# ML estimates for possibly hypothetical materials (not calculations)

Ti2Ga2Ag2SnZn in Pmm2 / ML-r2SCAN / bulk over shear modulus 2.4
Sr4RhAl3 in Pmm2 / ML-r2SCAN / bulk over shear modulus 2.0
Ca8Mg2Ga in C2/m / ML-r2SCAN / bulk over shear modulus 1.9
Pd2BaPtAl3Co2 in Amm2 / ML-r2SCAN / bulk over shear modulus 2.2